# Surrogate-model predictions for real and hypothetical materials (not calculations)

When V_Cs migration in CsCl2 (I4/mmm, no. 139) (ion charge: 1, path: the easiest) is calculated with ML-r²SCAN+rVV10 on a learned potential's paths, the activation energy for migration is 0.52 eV. We ran ML-DFT (r2SCAN) on Fe4AlGeO8(201) surface (P2_13, no. 198) and found that its ionisation energy is 4.48 eV. We ran ML-r²SCAN on a learned potential's paths on V_Fe migration in Ti2Fe2CoGa (Pmmm, no. 47) (path: the easiest) and found that its activation energy for migration is 1.34 eV. When CaTiO3/KTa0.5Nb0.5O3 on a (001) LaAlO3 substrate is calculated with an ML model of a dielectric-dependent hybrid + spin-orbit coupling (remark: this method failed a lab check), the conduction-band edge of KTa0.5Nb0.5O3 above that of CaTiO3 is -0.69 eV.